# Predictions of a model fitted to DFT for real and hypothetical materials (not simulated directly)

When germanium yttrium aluminum oxynitride glass (Ge0.5Y0.42Al0.08O1.209N0.361) is calculated with ML-r²SCAN (remark: a learned potential made the glass), the estimated gap with tail states is 3.19 eV.

We ran ML-r²SCAN+rVV10 with HSE06 band edges on I-42d AgAlS2(101) on I-42d CuGaSe2(101), fit 2 and found that its valence band step from CuGaSe2 to AgAlS2 is -0.98 eV.

When Zr0.75Bi0.13Y0.12O1.88 glass is calculated with ML-r²SCAN (remark: a learned potential made the glass), the ε(0) is 24.2.

When the (01-12) surface plane of YBr3 (yttrium tribromide) [R-3] is calculated with ML-r²SCAN+rVV10, the γ_surf is 0.18 J m⁻².

When the PdPb2/gallium arsenide (110) contact is calculated with ML-r²SCAN, the areal energy density of the interface is 0.69 J m⁻².

When a-B2Be2O5 on a 4H-SiC substrate is calculated with ML-r²SCAN with hybrid band edges (remark: a learned potential made the glass; this method failed a lab check), the conduction band offset (B2Be2O5 relative to 4H-SiC) is 2.71 eV.

We ran ML-r²SCAN on Sr2Ca2Sc2In3Cu3Au8 [I4/mmm] and found that its plasma frequency is 4.28 eV.

When L12 trinickel silicide (100) deposited on zinc-blende aluminum antimonide (110) is calculated with ML-r²SCAN+rVV10 (remark: this method failed a lab check), the ideal work of separation is 2.99 J m⁻².

We ran ML-r²SCAN with HSE06 band edges on YCu5 on 6H-SiC(0001) (remark: this method failed a lab check) and found that its n-type Schottky barrier height is 1.16 eV.

We ran ML-HSE on Ca2B2Se5 [P212121] and found that its optical dielectric constant is 5.00.

When Ag3Au2Ir [P4/nmm] is calculated with ML-r²SCAN, the estimated energy band gap is 0.00 eV.

We ran ML-r²SCAN on the PdSn/H-terminated diamond(111) contact and found that its areal energy density of the interface is -0.04 J m⁻².

When V(110) on TaSi2(10−11) (C40 structure) is calculated with ML-r²SCAN+rVV10 (remark: this method failed a lab check), the ideal work of separation is 4.49 J m⁻².

When Al0.68Y0.15Si0.12Ti0.05O1.58 glass is calculated with an ML model of a learned potential, the dens. is 3.27 g/cm³.

We ran ML-r²SCAN+rVV10 on CsNa5YSb3Se9 [C2/c] and found that its hole effective mass mp* is 1.03 m_0.

When a film of fcc rhodium(100) on cubic zinc gallate (110) is calculated with ML-r²SCAN+rVV10 with HSE06 band edges (remark: this method failed a lab check), the n-type Schottky barrier height is 1.27 eV.

We ran ML-r²SCAN+rVV10 with HSE06 band edges on monolayer gallium telluride in contact with cobalt disilicide (111) (remark: this method failed a lab check) and found that its n-type Schottky barrier height is 1.27 eV.

When La2ZrAu3Ge4 [I41md] is calculated with ML-HSE, the estimated energy band gap is 0.00 eV.

We ran ML-r²SCAN+rVV10 with HSE06 band edges on monolayer MoSe2 on W(100) (remark: this method failed a lab check) and found that its n-type Schottky barrier height is 0.77 eV.

We ran ML-r²SCAN and r²SCAN+rVV10 on CdAl2S4 [I-4] and found that its static dielectric constant κ is 7.5.

When Hf2Ga on ZnO(000-1) is calculated with ML-r²SCAN, the areal energy density of the interface is -5.34 J m⁻².

When Sr2AgSi2 [C2/m] is calculated with ML-r²SCAN, the plasma frequency is 2.52 eV.

We ran ML-HSE on K2In2FeF11 [Pbcm] and found that its optical dielectric constant is 2.09.

When monolayer zirconium trisulfide in contact with Pt3Sn(111) is calculated with ML-r²SCAN+rVV10, the unrelaxed work of adhesion is 0.86 J m⁻².